Estimates from a network trained on simulations for possibly hypothetical materials (not simulated directly).

crystal & symmetry & theory & electron effective mass [electron masses] \\
\hline
Sr₂Fe(SeO₄)₂·2H₂O & #2 & ML-r²SCAN+U & 1.31 \\
Sr₃InS₄Br & #140 & ML-r²SCAN+rVV10 & 0.38 \\
ZnPtCl₆ & #15 & ML-r²SCAN+U+rVV10 & 3.2 \\
NaScBr₄ & #60 & ML-r²SCAN+rVV10 & 9.4 \\